At the ML-DFT-r2SCAN level, La<sub>2</sub>MgCSb (P4/mmm, tetragonal) shows a predicted E<sub>g</sub> of 0.0 eV.

At the ML-r2SCAN with HSE06 band edges level, a vacant Mg site (VMg) in Mg<sub>3</sub>HgS<sub>4</sub> (P-43m, cubic) (in the growth that favours it most) (remark: further charges may be stable) shows an E<sub>form</sub> (E<sub>F</sub> at midgap) of 2.2 eV.

At the ML-r2SCAN+rVV10 with HSE06 band edges level, rhombohedral GeTe(11-20) deposited on Cu<sub>2</sub>GeSe<sub>3</sub>(010) shows a valence band offset of the film with respect to the substrate of 0.3 eV.

At the ML-DFT-r2SCAN level, CsMgPO<sub>4</sub>·H<sub>2</sub>O (Pmn2<sub>1</sub>, orthorhombic) shows an effective mass (holes) of 9 m0.

At the ML-DFT-r2SCAN level, TiPt<sub>7</sub>Ge<sub>2</sub> (I4/mmm, tetragonal) shows a bare plasma frequency ω<sub>pl</sub> of 3.8 eV.

According to ML-DD-RSH-CAM, O vacancy in Ca3Ga2O6 (I4/mmm) (remark: further charges may be stable) has a charge-state transition level (+/0) referenced to the VBM of 4.1 eV.

According to ML-DFT-r2SCAN, a-Ge<sub>16</sub>Te<sub>23</sub>Se<sub>61</sub> (remark: a learned potential made the glass) has a low-frequency dielectric constant of 13.

At the ML-DFT-r2SCAN level, amorphous Ta65Pb32Nb3 oxide (remark: a learned potential made the glass) shows a low-frequency dielectric constant of 21.

At the ML-HSE06 + SOC level, Ga<sub>0.6875</sub>In<sub>0.3125</sub>Sb/In<sub>0.8125</sub>Ga<sub>0.1875</sub>As<sub>0.8125</sub>Sb<sub>0.1875</sub> on a (001) In<sub>0.875</sub>Al<sub>0.125</sub>As substrate (remark: this method failed a lab check) shows a valence band offset of the first layer with respect to the second layer of 0.6 eV.

According to ML-DFT-r2SCAN, ZnInAlSe<sub>4</sub> (I-4, tetragonal) has an ion-clamped dielectric constant of 6.2.

At the ML-r2SCAN+rVV10 with HSE06 band edges level, Pa-3 PdSb2(100) on Fm-3m GeTe(100) (remark: this method failed a lab check) shows a Schottky barrier Φ<sub>n</sub> of 0.5 eV.

According to ML-DFT-HSE06, CuH<sub>16</sub>PtC<sub>6</sub>N<sub>4</sub>O<sub>8</sub> (P2<sub>1</sub>/c, monoclinic) has a predicted E<sub>g</sub> of 4.1 eV.